Surrogate-model predictions

garnet Al₅O₁₂Y₃ in Ia3̄d, migration of the tantalum interstitial, q = +3 by ML-predicted r2SCAN → migration barrier 1.49 eV
zinc-blende GaAs in F-43m, F on As's site next to a vacancy of Ga by estimated HSE06 → pairing energy for (F(As)–V(Ga))⁻ from F(As)²⁺ + V(Ga)³⁻ (energy released on pairing) 2.96 eV
α-Al2O3 in R-3c, Ba on Al's site next to F on O's site by surrogate HSE06 (remark: shallow levels aren't counted) → transition level ε(2+/+) measured from the VBM 0.82 eV
InP in F-43m, Cl migration by the vacancy mechanism, zinc-blende, on P's site, paired with a vacancy of P, charge -1 by ML-predicted HSE06 → migration barrier 2.33 eV
diamond-cubic Ge in Fd-3m, Al on Ge's site next to Mg on Ge's site by ML-estimated HSE06 → pairing energy for EF at the VBM (energy released on pairing) -0.14 eV
monoclinic HfO₂ in P2₁/c, migration of the indium interstitial, q = +1 by surrogate r2SCAN → migration barrier 2.19 eV
h-BN in P6₃/mmc, complex formed by a fluorine substitutional on nitrogen and a carbon substitutional on boron by ML-predicted HSE06 → pairing energy for (C(B)–F(N))²⁺ from C(B)⁺ + F(N)⁺ (energy released on pairing) -0.61 eV
SnO in P4/nmm, Cr migration by the interstitial mechanism, tetragonal, charge +1 by estimated r2SCAN → migration barrier 0.64 eV
4H-CSi in P6₃mc, complex formed by an oxygen substitutional on carbon and a gold substitutional on carbon by surrogate HSE06 → pairing energy for neutral defects (energy released on pairing) 3.09 eV
MgO in Fm-3m, Be on Mg's site next to interstitial Cl by ML-predicted HSE06 → pairing energy for neutral defects (energy released on pairing) 1.27 eV
HfZrO4 in Pc, Lu on Hf's site next to O on Zr's site, an ordered alloy by estimated HSE06 (remark: shallow levels aren't counted) → transition level ε(+/0) measured from the VBM 1.35 eV
zinc-blende TeZn, complex formed by an interstitial chromium atom and a niobium substitutional on zinc by ML-estimated HSE06 → pairing energy for neutral defects (energy released on pairing) 0.42 eV
alpha-GaN, complex formed by an indium substitutional on gallium and an arsenic substitutional on gallium by estimated HSE06 → pairing energy for EF at the VBM (energy released on pairing) 0.07 eV
2H-MoS₂ in P6₃/mmc, complex formed by a titanium substitutional on molybdenum and a silver substitutional on molybdenum by estimated HSE06 (remark: shallow levels aren't counted) → transition level ε(0/−) measured from the VBM 0.07 eV
CaF₂ in Fm3̄m, complex formed by a phosphorus substitutional on fluorine and a molybdenum substitutional on calcium by ML-HSE06 → pairing energy for (Mo(Ca)–P(F))⁰ from Mo(Ca)⁺ + P(F)⁻ (energy released on pairing) 3.17 eV
cubic O₃Sc₂, complex formed by an interstitial lithium atom and an oxygen-site vacancy by ML-predicted HSE06 → pairing energy for (V(O)–Liᵢ)²⁺ from V(O)⁺ + Liᵢ⁺ (energy released on pairing) -0.17 eV
C in Fd3̄m, complex formed by a substitutional indium dopant and a substitutional germanium dopant by ML-estimated HSE06 → pairing energy for EF at midgap (energy released on pairing) -2.33 eV
ZrSiO4 in I41/amd, Sb migration by the interstitial mechanism, zircon-type, charge 0 by ML-HSE06 → migration barrier 0.44 eV
wurtzite OZn in P6₃mc, complex formed by an interstitial nitrogen atom and a nitrogen substitutional on oxygen by ML-estimated HSE06 → pairing energy for EF at the CBM (energy released on pairing) -0.34 eV
GeO2 in P42/mnm, Mo migration by the interstitial mechanism, rutile, charge +2 by ML-HSE06 → migration barrier 1.87 eV
cubic In₂O₃, complex formed by a zinc substitutional on indium and a beryllium substitutional on indium by ML-HSE06 → pairing energy for (Be(In)–Zn(In))⁺ from Be(In)⁺ + Zn(In)⁰ (energy released on pairing) 1.13 eV
tetragonal SrTiO3 in I4/mcm, Sc on Ti's site next to Te on O's site by ML-predicted HSE06 → pairing energy for (Sc(Ti)–Te(O))³⁺ from Sc(Ti)⁻ + Te(O)⁴⁺ (energy released on pairing) 0.36 eV
GaInO₄Zn in P2/m, complex formed by a silicon substitutional on gallium and a calcium substitutional on indium, an ordered alloy by ML-estimated HSE06 → pairing energy for neutral defects (energy released on pairing) 2.97 eV
monoclinic O₂Zr, complex formed by an interstitial vanadium atom and a niobium substitutional on zirconium by surrogate HSE06 → pairing energy for (Nb(Zr)–vanadiumᵢ)³⁺ from Nb(Zr)⁺ + vanadiumᵢ²⁺ (energy released on pairing) -0.25 eV
cubic Y2O3 in Ia-3, Zn on Y's site next to Zn on Y's site by estimated HSE06 → pairing energy for neutral defects (energy released on pairing) 1.11 eV
zinc-blende AlAs in F4̄3m, V(Al)-mediated B(Al) diffusion, q = -3 by ML-predicted HSE06 → migration barrier 2.3 eV
rhombohedral LaAlO3 in R-3c, B on Al's site next to Zn on La's site by estimated HSE06 → pairing energy for (B(Al)–Zn(La))⁻ from B(Al)⁰ + Zn(La)⁻ (energy released on pairing) 0.25 eV
wurtzite AlN, complex formed by a zirconium substitutional on aluminum and a sodium substitutional on aluminum by ML-predicted HSE06 → pairing energy for EF at the CBM (energy released on pairing) -0.08 eV
anatase O₂Ti in I4₁/amd, migration of the cobalt interstitial, q = 0 by ML-estimated HSE06 → migration barrier 0.63 eV
c-Si, complex formed by a substitutional vanadium dopant and a substitutional selenium dopant by surrogate HSE06 → pairing energy for neutral defects (energy released on pairing) 1.42 eV
2H-Se₂W, complex formed by a scandium substitutional on tungsten and a sulfur substitutional on selenium by surrogate HSE06 → pairing energy for (S(Se)–Sc(W))⁰ from S(Se)⁰ + Sc(W)⁰ (energy released on pairing) 0.32 eV
sinoite (N₂OSi₂), complex formed by an interstitial chlorine atom and a nitrogen-site vacancy by ML-estimated HSE06 (remark: shallow levels aren't counted) → transition level ε(+/0) measured from the VBM 1.71 eV